Estimated by a model fitted to DFT

Compound	Method	Work of separation W_sep [J/m^2]
film of cubic ScPd₃(111) on cubic LaPt₂(111)	ML-estimated r2SCAN+rVV10	3.34